All results below come from a machine-learned surrogate that estimates what the named method would give; none is a calculation or measurement. Some random noise has been added.

For reference, the estimated HSE06 E$_b$ (neutral pair from neutral constituents, energy cost of separating the pair) for the (Sc$_\text{Si}$–Au$_\text{i}$) defect complex in diamond cubic Si (Fd-3m) is 3.1 eV.
Question: For a complex of palladium at an interstitial site and platinum at an interstitial site in baddeleyite (ZrO2), what is the binding energy E_b (neutral defects, > 0 is attractive) in estimated HSE06? Answer: 0.2 eV.
When an interstitial titanium atom at the interface of La on Ge (001) (remark: an idealized interface) is treated with estimated r²SCAN, the bulk-to-interface segregation energy is about -3.0 eV.
Entry for the Al_Si–Pt_Ge complex in zinc-blende SiGe (ordered alloy phase): estimated HSE06 pair binding energy (isolated defects minus complex) for neutral pair from neutral constituents = about 0.18 eV.
We report the estimated HSE06 total binding energy (energy released on assembling the neutral cluster from isolated neutral defects) for the Se3V cluster in diamond-cubic germanium as 6.3 eV.
Evaluating the trapping energy (energy released when the neutral cluster binds one more neutral interstitial) for the hydrogen interstitial attached to a complex of one vacancy and one N on adjoining lattice sites in silicon-I with estimated HSE06 gives 2.74 eV.
The estimated HSE06 number for the complex binding energy for neutral defects (positive = bound) of substitutional Ta on the Al site next to an O vacancy in rhombohedral LaAlO3 is -0.40 eV.
Within estimated HSE06, the binding energy of the complex for neutral pair from neutral constituents (energy cost of separating the pair) for a complex of a fluorine dopant on an oxygen site and vanadium at an interstitial site in InGaZnO4 (P2/m, ordered alloy) comes to about -0.57 eV.
The predicted Eb for neutral defects (positive means attraction) for the vacancy–Pd complex (VIn–PdGa) in CuAu-I ordered InGaAs₂ (alloy in an ordered configuration), using estimated HSE06, is 0.1 eV.
Within estimated HSE06, the binding energy (positive if they attract) (between neutral defects) for C on Ge's site next to interstitial Pd in diamond-cubic Ge (Fd-3m) comes to 0.58 eV.
The relaxed separation energy per unit area obtained with estimated r2SCAN+rVV10 for the Ta (110)-on-MgO (110) interface carrying a sheet density of 9.2e14 nitrogen atoms per cm² (remark: this method failed a lab check: a work of adhesion's change between two substrates) is 1.9 J/m2.
For the relaxed work of adhesion for an overlayer of TiAl (101) on tetragonal zirconia-type HfO₂ (001) with chromium impurities at 2.6e14 cm⁻² at the buried interface (remark: not checked against measurements), the estimated r²SCAN value is 1.2 J/m2.
Question: For interstitial iron at the junction of CuGa₂ (relaxed from COD 1524302) and Si (111) (remark: an idealized interface), what is the interface segregation energy (lowest-energy interface site minus semiconductor bulk site) in estimated r²SCAN? Answer: about -1.04 eV.
